These calculated values have been blurred a little, so none is exact

approximate hybrid DFT (HSE06) gives a pair made of an interstitial oxygen atom and substitutional arsenic on the silicon site in 4H-SiC a binding energy (positive if they attract) (As_Si(+1) + O_i(-2) → As_Si–O_i(-1)) of 0.33 eV.